Estimates from a network trained on simulations

monoclinic Cs4CdGa12Sb6P4 (space group Cm), Sb-site N
functional: ML-r2SCAN with HSE06 band edges
remark: further charges may be stable
(0/1-) level relative to the valence band maximum: 0.67 eV

Y2O3 (space group P-3m1), C on O's site
functional: ML-hybrid DFT (HSE06)
remark: further charges may be stable
(0/1-) level relative to the valence band maximum: 2.94 eV

triclinic Ag2Mo2O7, Mo-site Rh
functional: ML-DD-RSH-CAM
remark: further charges may be stable
(0/1-) level relative to the valence band maximum: 1.51 eV

monoclinic Ga7BN8 (space group Cm), N interstitial
functional: ML-hybrid DFT (HSE06)
remark: further charges may be stable
(0/1-) level relative to the valence band maximum: 2.23 eV

triclinic YPSe3S (space group P-1), Y-site La
functional: ML-DD-RSH-CAM
remark: further charges may be stable
(0/1-) level relative to the valence band maximum: 2.43 eV

rhombohedral Ba3Al3P5 (space group R-3c), P antisite on the Al site
functional: ML-DD-RSH-CAM
remark: further charges may be stable
(0/1-) level relative to the valence band maximum: 1.83 eV

tetragonal NdGaN2 (space group I-42d), N-site Si
functional: ML-r2SCAN with HSE06 band edges
remark: further charges may be stable; 4f levels left out
(0/1-) level relative to the valence band maximum: 1.56 eV

orthorhombic Be2TiO4 (space group Cmmm), Ti-site Mn
functional: ML-r2SCAN with HSE06 band edges
remark: further charges may be stable
(0/1-) level relative to the valence band maximum: 2.81 eV

AlAs (space group F-43m), C on As's site
functional: ML-hybrid DFT (HSE06)
remark: further charges may be stable
(0/1-) level relative to the valence band maximum: 0.07 eV

monoclinic Ca3Ga2P4 (space group C2/c), P-site C
functional: ML-r2SCAN with HSE06 band edges
remark: further charges may be stable
(0/1-) level relative to the valence band maximum: 0.02 eV

hexagonal ZnO (space group P63mc), Zn-site Al
functional: ML-r2SCAN with HSE06 band edges
remark: further charges may be stable
(0/1-) level relative to the valence band maximum: 3.08 eV

monoclinic K2TiHF7 (space group P21/m), K monovacancy
functional: ML-hybrid DFT (HSE06)
remark: further charges may be stable
(0/1-) level relative to the valence band maximum: 1.61 eV

cubic GaAs (space group F-43m), Ga-site Cr
functional: ML-hybrid DFT (HSE06)
remark: further charges may be stable
(0/1-) level relative to the valence band maximum: 0.71 eV

triclinic CuCd3YS5 (space group P1), S-site Ge
functional: ML-DD-RSH-CAM
remark: further charges may be stable
(0/1-) level relative to the valence band maximum: 1.84 eV

orthorhombic Cu2Fe3CrO8 (space group P2221), Cu antisite on the Cr site
functional: ML-hybrid DFT (HSE06)
remark: further charges may be stable
(0/1-) level relative to the valence band maximum: 1.03 eV

cubic Cd4Se3S (space group P-43m), S antisite on the Cd site
functional: ML-r2SCAN with HSE06 band edges
remark: further charges may be stable
(0/1-) level relative to the valence band maximum: 1.43 eV

orthorhombic In4As3P (space group Pmm2), P-site Si
functional: ML-hybrid DFT (HSE06)
remark: further charges may be stable
(0/1-) level relative to the valence band maximum: 0.04 eV

AgAlTe2 (space group I-42d), interstitial Ag
functional: ML-r2SCAN+rVV10 with HSE06 band edges
remark: further charges may be stable
(0/1-) level relative to the valence band maximum: 1.79 eV

rhombohedral Bi2ZnZrO6 (space group R3), O-site N
functional: ML-hybrid DFT (HSE06)
remark: further charges may be stable
(0/1-) level relative to the valence band maximum: 1.32 eV

rhombohedral MgAlSbSe (space group R3m), Al monovacancy
functional: ML-r2SCAN with HSE06 band edges
remark: further charges may be stable
(0/1-) level relative to the valence band maximum: 0.56 eV

monoclinic HoMoO4F (space group C2/m), Mo-site Nb
functional: ML-r2SCAN with HSE06 band edges
remark: further charges may be stable; 4f levels left out
(0/1-) level relative to the valence band maximum: 1.58 eV

tetragonal SrMg3TiN4 (space group I41/a), N-site S
functional: ML-hybrid DFT (HSE06)
remark: further charges may be stable
(0/1-) level relative to the valence band maximum: 3.30 eV

Ag2ZnSnSe3S (space group Cm), Ag vacancy
functional: ML-r2SCAN+rVV10 with HSE06 band edges
remark: further charges may be stable
(0/1-) level relative to the valence band maximum: 0.05 eV

monoclinic CaSbO2Br (space group P21/m), O monovacancy
functional: ML-r2SCAN with HSE06 band edges
remark: further charges may be stable
(0/1-) level relative to the valence band maximum: 3.40 eV